Surrogate-model predictions

crystal	functional	remark	work of separation [J m-2]
C40 TaGe2(10-10)/L10 NbIr(101) interface	estimated r2SCAN+rVV10	-	3.7
Heusler Co2MnSn(100)/tetragonal Ca4As2O(101) interface	estimated r2SCAN+rVV10	this method failed a lab check: work of separation	2
fcc Pt(110)/cubic CdTe(110) interface	estimated r2SCAN+rVV10	this method failed a lab check: work of separation	2
hexagonal Zn(0001)/TiSi2(021) (Cmcm) interface	estimated r2SCAN+rVV10	-	1.6
hexagonal WN(10-10)/tetragonal Co2B(110) interface	estimated r2SCAN+rVV10	-	3.7
WC-type ZrTe(10-11)/hexagonal Pd2Ge(11-21) interface	estimated r2SCAN+rVV10	-	2.7
tetragonal Hf2Ge(211)/cubic LaS(100) interface	estimated r2SCAN+rVV10	-	1.5
tetragonal CuAl2(110)/hexagonal CdSe(0001)B interface	estimated r2SCAN+rVV10	this method failed a lab check: work of separation	1.1